Estimated by a model fitted to DFT

Compound & Theory & Remark & Work of separation [J/m²] \\
\hline
ZrTe$_{3}$(10-1)/Ir$_{2}$P(110) interface & estimated r²SCAN+rVV10 & - & 1.86 \\
Pt(111) bonded to Mo$_{2}$N(001) & estimated r²SCAN+rVV10 & this method has passed no lab check, and failed one on pairs that react & 3.97 \\
WC(10-10)/TmIn$_{3}$(100) interface & estimated r²SCAN+rVV10 & - & 3.06 \\
R-3m PdCoO2(0001) on Pbcn FeAl3Si2(110) & estimated r²SCAN+rVV10 & - & 5.13 \\
PrB$_{6}$(111)/PtCoO$_{2}$(0001) interface & estimated r²SCAN+rVV10 & - & 4.9 \\
P4/mbm V3B2(100) on P63/mmc Be(0001) & estimated r²SCAN+rVV10 & - & 4.47 \\
Ba$_{2}$Nb$_{5}$O$_{9}$(001)/NiCl$_{2}$(0001) interface & estimated r²SCAN+rVV10 & this method failed a lab check: work of separation & 0.76 \\
Ru(0001)/Ag$_{2}$GeO$_{3}$(010) interface & estimated r²SCAN+rVV10 & this method failed a lab check: work of separation & 2.17 \\
CaCN$_{2}$(01-12)/KH(100) interface & estimated r²SCAN+rVV10 & - & 0.3 \\
P21/m TaSe3(001) on Pm-3m Ca3BiN(110) & estimated r²SCAN+rVV10 & this method failed a lab check: work of separation & 1.11 \\
PdGa(111)/Ag(100) interface & estimated r²SCAN+rVV10 & - & 2.26 \\
ZrTe$_{3}$(001)/FeSn(10-10) interface & estimated r²SCAN+rVV10 & - & 0.63 \\
Pt$_{2}$Ge$_{3}$(001)/Ni$_{2}$In$_{3}$(10-10) interface & estimated r²SCAN+rVV10 & - & 2.23 \\
V(100)/In(110) interface & estimated r²SCAN+rVV10 & - & 2.93 \\
Ti$_{5}$Si$_{3}$(0001)/RbTbSe$_{2}$(0001) interface & estimated r²SCAN+rVV10 & this method failed a lab check: work of separation & 0.52 \\
SrY$_{2}$O$_{4}$(001)/La$_{2}$O$_{2}$S(0001) interface & estimated r²SCAN+rVV10 & - & 1.18 \\